UGeTe4 [I41/a, tetragonal] by ML-r2SCAN+U -> F_vib(100 K) 9.5 meV/atom
MgYHP2 [P3m1, trigonal] by ML-r²SCAN -> F_vib(100 K) 69.8 meV/atom
CoYLiF6 [P-31c, trigonal] by ML-r2SCAN+U -> F_vib(100 K) 47.9 meV/atom
AuGd2RbSe4 [Cmcm, orthorhombic] by ML-r2SCAN+rVV10 -> F_vib(100 K) 12.1 meV/atom